Predictions of a model fitted to DFT for possibly hypothetical materials (not calculations).

an ML model of a learned potential predicts that melt-quenched amorphous As₃₄Te₆₆ (at.%) has a mass per unit volume of 5.52 g/cm^3.
an ML model of a learned potential predicts that melt-quenched amorphous Si₂₂S₇₈ (at.%) has a mass per unit volume of 1.79 g/cm^3.
an ML model of a learned potential gives amorphous Al56Si24Mg13Sc7 oxide a mass per unit volume of 2.79 g/cm^3.
an ML model of a learned potential gives melt-quenched amorphous Y₂O₃–La₂O₃ (61 mol% Y₂O₃, 39 mol% La₂O₃) a mass per unit volume of 5.22 g/cm^3.
an ML model of a learned potential gives melt-quenched amorphous SiO₂–MgO–Ta₂O₅ (78.5 mol% SiO₂, 16.8 mol% MgO, 4.7 mol% Ta₂O₅) a mass per unit volume of 2.79 g/cm^3.
an ML model of a learned potential gives amorphous Si53Al47 oxynitride with 20% N a mass per unit volume of 2.68 g/cm^3.
an ML model of a learned potential gives melt-quenched amorphous Ga₁₆As₁₄Te₇₀ (at.%) a mass per unit volume of 5.41 g/cm^3.
an ML model of a learned potential gives melt-quenched amorphous Al₂O₃–SrO (56.2 mol% Al₂O₃, 43.8 mol% SrO) a mass per unit volume of 3.36 g/cm^3.
an ML model of a learned potential gives melt-quenched amorphous Ge₂₈Si₁₄Se₁₃S₄₅ (at.%) a mass per unit volume of 2.96 g/cm^3.
an ML model of a learned potential gives melt-quenched amorphous Y₀.₆₁Si₀.₃₉O₀.₉₆N₀.₄₉ a mass per unit volume of 4.42 g/cm^3.
an ML model of a learned potential predicts that amorphous Ge38Si11Se51 has a mass per unit volume of 4.25 g/cm^3.
an ML model of a learned potential predicts that melt-quenched amorphous Si₀.₅Al₀.₄₂Ti₀.₀₈O₀.₉₅N₀.₅₆ has a mass per unit volume of 2.85 g/cm^3.
an ML model of a learned potential predicts that melt-quenched amorphous Ge₁₄As₂₉Te₃₂Se₂₅ (at.%) has a mass per unit volume of 4.77 g/cm^3.
an ML model of a learned potential gives amorphous Ge23Sb24S34Se19 a mass per unit volume of 4.20 g/cm^3.
an ML model of a learned potential gives melt-quenched amorphous Al₂O₃–SiO₂–Nb₂O₅ (41.9 mol% Al₂O₃, 52.9 mol% SiO₂, 5.1 mol% Nb₂O₅) a mass per unit volume of 2.76 g/cm^3.
an ML model of a learned potential gives amorphous Ga45Y36Mg19 oxide a mass per unit volume of 4.46 g/cm^3.
an ML model of a learned potential predicts that melt-quenched amorphous La₂O₃–SiO₂–Al₂O₃–Sc₂O₃ (28.1 mol% La₂O₃, 51.9 mol% SiO₂, 16.3 mol% Al₂O₃, 3.7 mol% Sc₂O₃) has a mass per unit volume of 4.25 g/cm^3.
an ML model of a learned potential gives melt-quenched amorphous SiO₂–Ta₂O₅–La₂O₃ (60.1 mol% SiO₂, 25.2 mol% Ta₂O₅, 14.7 mol% La₂O₃) a mass per unit volume of 5.08 g/cm^3.
an ML model of a learned potential gives melt-quenched amorphous Ta₂O₅–SrO (66.7 mol% Ta₂O₅, 33.3 mol% SrO) a mass per unit volume of 6.09 g/cm^3.
an ML model of a learned potential predicts that melt-quenched amorphous SiO₂–SrO (63 mol% SiO₂, 37 mol% SrO) has a mass per unit volume of 3.18 g/cm^3.
an ML model of a learned potential gives melt-quenched amorphous Ge₂₄Sb₂₂Se₅₄ (at.%) a mass per unit volume of 4.87 g/cm^3.
an ML model of a learned potential predicts that amorphous Mg36Ta35Si23Ti6 oxynitride with 37% N has a mass per unit volume of 5.29 g/cm^3.
an ML model of a learned potential gives melt-quenched amorphous SiO₂–MgO (74 mol% SiO₂, 26 mol% MgO) a mass per unit volume of 2.35 g/cm^3.
an ML model of a learned potential predicts that amorphous Si41As28Sr17Ti14 oxide has a mass per unit volume of 3.23 g/cm^3.